Machine-learning estimates, not calculations

- LaCuOSe(100) with a Ni3S2(21-31) overlayer: ML-r2SCAN+rVV10 (remark: this method failed a lab check: work of separation) work of separation W_sep 1.1 J/m2
- AgMg(110) on LaOCl(001) (matlockite structure): ML-r2SCAN+rVV10 (remark: this method failed a lab check: a work of adhesion's change between two substrates) work of separation W_sep 0.3 J/m2
- Fm-3m Ag(100) on P4132 Nb3Al2C(100): ML-r2SCAN+rVV10 work of separation W_sep 2.4 J/m2
- Ag(111) on NaCl(110): ML-r2SCAN+rVV10 (remark: this method failed a lab check: a work of adhesion's change between two substrates) work of separation W_sep 0.5 J/m2
- Pd(001) on V-terminated V3Si(111): ML-r2SCAN+rVV10 (remark: this method has passed no lab check, and failed one on pairs that react) work of separation W_sep 4.7 J/m2
- Pb(110) with an YNi2(100) overlayer: ML-r2SCAN+rVV10 work of separation W_sep 2.1 J/m2
- P4/nmm ZrS(001) on Fd-3m SrPd2(110): ML-r2SCAN+rVV10 work of separation W_sep 1.5 J/m2
- Fm-3m PtIn2(110) on Im-3m W(110): ML-r2SCAN+rVV10 work of separation W_sep 3.7 J/m2
- ZrNi3(10-10) with a Ti8Se3(001) overlayer: ML-r2SCAN+rVV10 work of separation W_sep 3.6 J/m2
- Si2CN4(100) with a Mo3Si(100) overlayer: ML-r2SCAN+rVV10 (remark: this method failed a lab check: work of separation) work of separation W_sep 2.1 J/m2
- ScSi(001) with a TiSi2(001) (Fddd) overlayer: ML-r2SCAN+rVV10 work of separation W_sep 2.4 J/m2
- NbRuSb(100) with a MgSiAs2(001) overlayer: ML-r2SCAN+rVV10 work of separation W_sep 2.3 J/m2
- Co2FeAl(110) with a NiB(111) overlayer: ML-r2SCAN+rVV10 work of separation W_sep 4.4 J/m2
- Fe3O4(100) with a fcc Co(111) overlayer: ML-r2SCAN+rVV10 work of separation W_sep 2.7 J/m2
- Mo5Si3(110) with a PdGa(110) overlayer: ML-r2SCAN+rVV10 work of separation W_sep 3.6 J/m2
- I4/mcm CuAl2(101) on Fm-3m Pt(111): ML-r2SCAN+rVV10 work of separation W_sep 4.5 J/m2
- RbHoSe2(10-14) with a Ru(10-11) overlayer: ML-r2SCAN+rVV10 (remark: this method failed a lab check: work of separation) work of separation W_sep 1.6 J/m2
- Al(001) on NbN(001): ML-r2SCAN+rVV10 (remark: this method has passed no lab check, and failed one on pairs that react) work of separation W_sep 1.7 J/m2
- C2/c LiTa3O8(110) on P43212 ZnP2(001): ML-r2SCAN+rVV10 work of separation W_sep 0.6 J/m2
- I4/mmm TiH2(101) on Im-3m K(110): ML-r2SCAN+rVV10 work of separation W_sep 0.6 J/m2
- hexagonal ZnS(10-10) [4H polytype] with an Ag2ZnSnS4(110) overlayer: ML-r2SCAN+rVV10 work of separation W_sep 0.6 J/m2
- Nb6C5(110) with a Th(111) overlayer: ML-r2SCAN+rVV10 work of separation W_sep 3.3 J/m2
- SmRh(111) with a NbGe2(0001) overlayer: ML-r2SCAN+rVV10 work of separation W_sep 3.4 J/m2
- rhombohedral LaAlO3(10-14) with a Ru2Si(010) overlayer: ML-r2SCAN+rVV10 (remark: this method failed a lab check: work of separation) work of separation W_sep 1.7 J/m2